Output of a DFT surrogate for known or invented materials.

[ML-r2SCAN] Mn2Cr6Na21Si16H2I17 (#139): mean atomic volume = 25.8 Å³/atom
[ML-r2SCAN] Al2Pd13 (#2): mean atomic volume = 14.7 Å³/atom
[ML-r2SCAN+rVV10] GaSeF (#58): mean atomic volume = 19.3 Å³/atom
[ML-r2SCAN] La2NiAg (C2/m): mean atomic volume = 26.2 Å³/atom
[ML-r2SCAN] Ta5N3 (#165): mean atomic volume = 12.7 Å³/atom
[ML-PBEsol] Au12Pd33Ag22Sc5S8 (#99): mean atomic volume = 16.1 Å³/atom
[ML-r2SCAN] Ni3InGa2 (P4/mmm): mean atomic volume = 13.0 Å³/atom
[ML-HSE06] TiBaSiO5 (#14): mean atomic volume = 13.0 Å³/atom
[ML-r2SCAN] RhMnAs2 (#11): mean atomic volume = 16.4 Å³/atom
[ML-r2SCAN+U] OsFeLa2O6 (#14): mean atomic volume = 12.9 Å³/atom
[ML-r2SCAN+U] WCuMg2O6 (#14): mean atomic volume = 10.5 Å³/atom
[ML-r2SCAN] Ni5AlZn6 (Cmmm): mean atomic volume = 11.9 Å³/atom
[ML-r2SCANh] praseodymium sesquioxide (Pr2O3) (#214): mean atomic volume = 17.4 Å³/atom
[ML-r2SCANh] BaCa8Al9Ta3Si6O42 (C2): mean atomic volume = 11.6 Å³/atom
[ML-r2SCAN] Si4W3Ru (#47): mean atomic volume = 13.5 Å³/atom
[ML-r2SCAN] AuAg18Al19Mg3Hf (#191): mean atomic volume = 17.3 Å³/atom
[ML-PBEsol] LiNb3Ti5O (#20): mean atomic volume = 15.0 Å³/atom
[ML-r2SCAN] gallium(III) iodide (GaI3) (#36): mean atomic volume = 43.2 Å³/atom
[ML-r2SCAN+rVV10] TlPd (#191): mean atomic volume = 21.4 Å³/atom
[ML-r2SCAN] Hf10Ti7Co2Ru14 (P4/mmm): mean atomic volume = 15.8 Å³/atom
[ML-r2SCAN] IrNi5W2 (#38): mean atomic volume = 12.2 Å³/atom
[ML-r2SCAN+U] strontium diarsenate (Sr2As2O7) (#43): mean atomic volume = 15.4 Å³/atom
[ML-r2SCAN+rVV10] Hg2Ge2Sb3P (#5): mean atomic volume = 28.5 Å³/atom
[ML-r2SCAN] ordered IrGa0.75Al0.25 (#229): mean atomic volume = 13.6 Å³/atom